Machine-learning estimates, not calculations

Within estimated r²SCAN+rVV10, a film of Ir(111) on Ti-ended Ti5Si3(0001) (remark: this method has passed no lab check, and failed one on pairs that react) is found to have a work of separation of 5 J/m². Within estimated r²SCAN+rVV10, Fd-3m LiZn(100)/Pmmn Cu3Al(021) is found to have a work of separation of 2.2 J/m². P6_3mc CuI(0001)B/R-3m Bi2Se3(0001) was studied in estimated r²SCAN+rVV10, where its work of separation equals 0.2 J/m². P-421c Pd4Se(001) on C2/c Y2MoO6(010) was studied in estimated r²SCAN+rVV10 (remark: this method failed a lab check: work of separation), where its work of separation equals 1.4 J/m².